Surrogate-model predictions

Pu2C3-type Y2C3 (100) on tetragonal BaTe3 (001); ML-estimated r2SCAN+rVV10 (remark: this method failed a lab check: work of separation); work of separation 2.33 J/m^2
rhombohedral Pd20Te7 (01-12) on cubic YPt3 (100); ML-estimated r2SCAN+rVV10; work of separation 2.83 J/m^2
cubic Fe4N (100) on rhombohedral KHoS2 (10-11); ML-estimated r2SCAN+rVV10 (remark: this method failed a lab check: work of separation); work of separation 1.38 J/m^2
cubic Pd3Sn (100) on half-Heusler LiAlSi (110); ML-estimated r2SCAN+rVV10 (remark: this method failed a lab check: work of separation); work of separation 3.38 J/m^2
bcc Na (100) on cubic C (111); ML-estimated r2SCAN+rVV10 (remark: this method failed a lab check: work of separation); work of separation 1.44 J/m^2
R-3m Pt2Te3(0001) on Pn-3m Cu2O(111); ML-estimated r2SCAN+rVV10 (remark: this method failed a lab check: work of separation); work of separation 0.81 J/m^2
film of V (110) on NaCl (110); ML-estimated r2SCAN+rVV10 (remark: this method failed a lab check: a work of adhesion's change between two substrates); work of separation 0.76 J/m^2
tetragonal Ba3TiS5 (001) on orthorhombic OsP2 (101); ML-estimated r2SCAN+rVV10; work of separation 1.19 J/m^2
rhombohedral Ni3C (10-14) on pyrite-type PdSb2 (110); ML-estimated r2SCAN+rVV10; work of separation 3.42 J/m^2
tetragonal YSi2 (001) on orthorhombic AgCu2PS4 (010); ML-estimated r2SCAN+rVV10 (remark: this method failed a lab check: work of separation); work of separation 0.78 J/m^2
orthorhombic PdGe (111) on rhombohedral SrCN2 (11-20); ML-estimated r2SCAN+rVV10 (remark: this method failed a lab check: work of separation); work of separation 0.95 J/m^2
R-3 Y6WO12(10-11) on R3m KBrO3(11-20); ML-estimated r2SCAN+rVV10; work of separation 0.98 J/m^2
hexagonal CuS (0001) on orthorhombic Ag3AsS4 (010); ML-estimated r2SCAN+rVV10 (remark: this method failed a lab check: work of separation); work of separation 0.73 J/m^2
tetragonal Ca2ZnN2 (001) on rhombohedral KLaTe2 (0001); ML-estimated r2SCAN+rVV10; work of separation 0.29 J/m^2
hexagonal Ru (10-10) on tetragonal RbAlF4 (001); ML-estimated r2SCAN+rVV10 (remark: this method failed a lab check: work of separation); work of separation 0.29 J/m^2
WC-type ZrTe (10-10) on tetragonal MgAs4 (100); ML-estimated r2SCAN+rVV10 (remark: this method failed a lab check: work of separation); work of separation 0.27 J/m^2
tetragonal AlInP2 (100) [zincblende (110)] on cubic CoAl2O4 (110); ML-estimated r2SCAN+rVV10; work of separation 1.82 J/m^2
orthorhombic Co2Si (100) on rhombohedral KPrO2 (10-14); ML-estimated r2SCAN+rVV10 (remark: this method failed a lab check: work of separation); work of separation 1.53 J/m^2
bcc W (110) on antifluorite Na2O (110); ML-estimated r2SCAN+rVV10 (remark: this method failed a lab check: work of separation); work of separation 1.61 J/m^2
trigonal MgCl2 (0001) on hexagonal K3Bi (10-10); ML-estimated r2SCAN+rVV10; work of separation 0.17 J/m^2
P2/c ZnWO4(110) on I41/amd HfSiO4(100); ML-estimated r2SCAN+rVV10; work of separation 0.84 J/m^2
CsCl-type HoHg (110) on orthorhombic Pd7Se4 (010); ML-estimated r2SCAN+rVV10; work of separation 3.22 J/m^2
L12 Ni3Si (111) on rhombohedral GaF3 (0001); ML-estimated r2SCAN+rVV10 (remark: this method failed a lab check: work of separation); work of separation 1.39 J/m^2
hexagonal Ta3AlC2 (0001) on antifluorite Be2C (111); ML-estimated r2SCAN+rVV10 (remark: this method failed a lab check: work of separation); work of separation 4.55 J/m^2
hexagonal TaSi2 (0001) on tetragonal BaS3 (100); ML-estimated r2SCAN+rVV10 (remark: this method failed a lab check: work of separation); work of separation 1.78 J/m^2
pyrochlore Bi2Ru2O7 (111) on rhombohedral Bi4Se3 (0001); ML-estimated r2SCAN+rVV10; work of separation 0.67 J/m^2
orthorhombic Cr3C2 (101) on tetragonal Sn (110); ML-estimated r2SCAN+rVV10; work of separation 2.43 J/m^2
P63/mmc Ta2GaC(0001) on I41/a CaWO4(101); ML-estimated r2SCAN+rVV10 (remark: this method failed a lab check: work of separation); work of separation 1.05 J/m^2
perovskite KMgH3 (110) on cubic K2O (111); ML-estimated r2SCAN+rVV10; work of separation 0.27 J/m^2
fluorite-type PtIn2 (110) on monoclinic Cu2SiS3 (010); ML-estimated r2SCAN+rVV10 (remark: this method failed a lab check: work of separation); work of separation 0.93 J/m^2
cubic InP (100) on cubic Li2S (110); ML-estimated r2SCAN+rVV10; work of separation 0.62 J/m^2
orthorhombic Y4C5 (110) on fcc Rh (100); ML-estimated r2SCAN+rVV10; work of separation 3.71 J/m^2